Output of a DFT surrogate for materials that may not exist (not calculations).

When the (0001) surface plane of InN3Sr3 [P63/m, No. 176] is calculated with ML-DFT-r2SCAN, the ionisation energy is 3.74 eV.

When amorphous tungsten-phosphorus-tellurium (39 at.% W, 11 at.% P and 50 at.% Te) is calculated with ML-r²SCAN with HSE06's shift (remark: a learned potential made the glass; this method failed a lab check), the predicted band gap energy by the Tauc method is 1.44 eV.

When a substitutional Al impurity at the Mg site (Al_Mg) in Mg3SSe2 [Cc, No. 9] (growth conditions giving the lowest defect formation energy) is calculated with ML-r²SCAN+rVV10 with HSE06 band edges (remark: further charges may be stable), the energy of defect formation with the Fermi level at the gap centre is -0.46 eV.

When tetragonal Ti5Si4 (100) on a cubic SrTiO3 (100) substrate is calculated with ML-r²SCAN+rVV10 (remark: this method failed a lab check), the work of separation (WoS) is 2.35 J/m².